# Properties predicted by machine learning for known or invented materials (not first-principles results)

## ZnIn$_{2}$SiP$_{4}$(012) surface (Pmma), from the bulk band edges
ML-r2SCAN+rVV10 results
ionization potential: 5.37 eV